{"formula": "tetragonal CaInSn2", "sg": "I4/mmm", "xc": "ML-r2SCAN", "hyperbolic bandwidth [eV]": 0.000}
{"formula": "monoclinic Sr2VCuSn", "sg": "C2/m", "xc": "ML-r2SCAN", "hyperbolic bandwidth [eV]": 0.002}
{"formula": "orthorhombic Sr12Zn5In", "sg": "Immm", "xc": "ML-r2SCAN", "hyperbolic bandwidth [eV]": 0.000}
{"formula": "monoclinic NiZrSe5", "sg": "P2_1/m", "xc": "ML-r²SCAN+rVV10", "hyperbolic bandwidth [eV]": 0.117}
{"formula": "MoRh2TeSe2", "sg": "P21/m", "xc": "ML-r²SCAN+rVV10", "hyperbolic bandwidth [eV]": 0.000}
{"formula": "orthorhombic Sc4GaSi6AuN2", "sg": "Cmcm", "xc": "ML-r2SCAN", "hyperbolic bandwidth [eV]": 0.003}
{"formula": "tetragonal TiNbNi14", "sg": "P4/mmm", "xc": "ML-r2SCAN", "hyperbolic bandwidth [eV]": 0.000}
{"formula": "monoclinic Ba2W3Si4", "sg": "P2_1/c", "xc": "ML-r2SCAN", "hyperbolic bandwidth [eV]": 0.000}
{"formula": "Rh2AuMg", "sg": "P4/mmm", "xc": "ML-r2SCAN", "hyperbolic bandwidth [eV]": 0.000}
{"formula": "tetragonal MgPdPt6", "sg": "P4/mmm", "xc": "ML-r2SCAN", "hyperbolic bandwidth [eV]": 0.000}
{"formula": "tetragonal Ta3Cr6Mo9C10", "sg": "P4/nmm", "xc": "ML-r2SCAN", "hyperbolic bandwidth [eV]": 0.000}
{"formula": "orthorhombic HfPt2", "sg": "Cmmm", "xc": "ML-r2SCAN", "hyperbolic bandwidth [eV]": 0.000}
{"formula": "tetragonal Ba2Ni3CuPb4", "sg": "P-4m2", "xc": "ML-r2SCAN", "hyperbolic bandwidth [eV]": 0.000}
{"formula": "tetragonal Tb2AgAu2Zn3", "sg": "P-4m2", "xc": "ML-r2SCAN", "hyperbolic bandwidth [eV]": 0.000}
{"formula": "tetragonal LaYPt4Sn4", "sg": "P4/mmm", "xc": "ML-r2SCAN", "hyperbolic bandwidth [eV]": 0.000}
{"formula": "rhombohedral Y9Mn2Tl2Bi2B10", "sg": "R3m", "xc": "ML-r2SCAN", "hyperbolic bandwidth [eV]": 0.000}
{"formula": "monoclinic W16Mo15Ru", "sg": "Cm", "xc": "ML-r2SCAN", "hyperbolic bandwidth [eV]": 0.000}
{"formula": "orthorhombic Ni3Nb4Au", "sg": "Pmmm", "xc": "ML-r2SCAN", "hyperbolic bandwidth [eV]": 0.000}
{"formula": "La4Zn5P", "sg": "P2/m", "xc": "ML-r2SCAN", "hyperbolic bandwidth [eV]": 0.000}
{"formula": "rhombohedral Sc3MgIr4", "sg": "R-3m", "xc": "ML-r2SCAN", "hyperbolic bandwidth [eV]": 0.000}
{"formula": "tetragonal NdTm3Co6Ge8Ru2", "sg": "I4/mmm", "xc": "ML-r2SCAN", "hyperbolic bandwidth [eV]": 0.000}
{"formula": "tetragonal Sc6GeBiSe4S2", "sg": "P4/mmm", "xc": "ML-r²SCAN+rVV10", "hyperbolic bandwidth [eV]": 0.050}
{"formula": "monoclinic Y5Nb14Zn4Au3", "sg": "Cm", "xc": "ML-r2SCAN", "hyperbolic bandwidth [eV]": 0.000}
{"formula": "BaZr2Ni3", "sg": "P4/mmm", "xc": "ML-r2SCAN", "hyperbolic bandwidth [eV]": 0.000}
{"formula": "trigonal Hf3NbIn2C2", "sg": "P3m1", "xc": "ML-r2SCAN", "hyperbolic bandwidth [eV]": 0.000}
{"formula": "tetragonal Nb2GeCa", "sg": "P4/mmm", "xc": "ML-r2SCAN", "hyperbolic bandwidth [eV]": 0.001}
{"formula": "Ba2Pd3CuGe4", "sg": "P-4m2", "xc": "ML-r2SCAN", "hyperbolic bandwidth [eV]": 0.000}
{"formula": "Ce4Ni3Pt", "sg": "Pm", "xc": "ML-r2SCAN", "hyperbolic bandwidth [eV]": 0.000}
{"formula": "rhombohedral La2Ir7", "sg": "R-3m", "xc": "ML-r2SCAN", "hyperbolic bandwidth [eV]": 0.000}
{"formula": "tetragonal Na4RuIr3Si4", "sg": "P-42m", "xc": "ML-r2SCAN", "hyperbolic bandwidth [eV]": 0.001}
{"formula": "Ca6Ir5Pt", "sg": "Cmmm", "xc": "ML-r2SCAN", "hyperbolic bandwidth [eV]": 0.000}
{"formula": "orthorhombic Y6CoSn2", "sg": "Imm2", "xc": "ML-r2SCAN", "hyperbolic bandwidth [eV]": 0.000}